Values estimated by a neural network for possibly hypothetical materials (not simulated directly):

ML-r²SCAN+rVV10 gives melt-quenched amorphous HfO2-Al2O3-P2O5 (30.3 mol% Al2O3 and 7.6 mol% P2O5, balance HfO2) (remark: a learned potential made the glass) a density of 6.21 g/cm³.

ML-r²SCAN with HSE06's shift gives melt-quenched amorphous SiO2-HfO2-B2O3 (21.8 mol% HfO2 and 3.6 mol% B2O3, balance SiO2) (remark: a learned potential made the glass; this method failed a lab check) a predicted Tauc gap of 6.42 eV.

ML-r²SCAN+rVV10 gives the PrCd2Sn(001) surface (P4/mmm, #123) a work function of 3.69 eV.

ML-r²SCAN+rVV10 predicts that NaAcS2 (Fd-3m, #227) has a predicted band gap of 2.98 eV.

ML-r²SCAN+rVV10 gives Cu(001)/matlockite-structured LaOCl(001) (remark: this method failed a lab check) a work of separation of 0.49 J/m².

ML-r²SCAN+rVV10 gives Ge7Pt4PbS8 (R-3, #148) a shear modulus of 60 GPa.

ML-r2SCAN predicts that CaPdAs (I4_1md, #109) has a plasma frequency of 3.85 eV.

ML-r2SCAN predicts that BaOsP (P4/nmm) has a phonon-limited resistivity at 300 K of 45.7 μΩ cm.